Estimates from a network trained on simulations for materials that may not exist.

ML-r2SCAN run on Nb2O8PbTi in I-4m2 finished: valence-band hole effective mass = 1.1 m0